# Machine-learning estimates for real and hypothetical materials

[ML-r²SCAN] MgZr₆Ir₅ in Immm: maximum ρλ over the transport axes = 26.0 ×10⁻¹⁶ Ω m²
[ML-r²SCAN] CaYRh4Al2 in P-6m2: maximum ρλ over the transport axes = 27.1 ×10⁻¹⁶ Ω m²
[ML-r²SCAN] Nb₆SbC in R3̄: maximum ρλ over the transport axes = 21.5 ×10⁻¹⁶ Ω m²
[ML-r²SCAN] SrMn₃N₂ in C2/m: maximum ρλ over the transport axes = 135 ×10⁻¹⁶ Ω m²
[ML-r²SCAN] Zr4Ti3V2Au6 in P63/mmc: maximum ρλ over the transport axes = 45.5 ×10⁻¹⁶ Ω m²
[ML-r²SCAN] Cd₃Zn₄ in Immm: maximum ρλ over the transport axes = 10.4 ×10⁻¹⁶ Ω m²
[ML-r²SCAN] O₄PtGe₈ in Pmm2: maximum ρλ over the transport axes = 339 ×10⁻¹⁶ Ω m²
[ML-r²SCAN] YScPd in I4mm: maximum ρλ over the transport axes = 23.3 ×10⁻¹⁶ Ω m²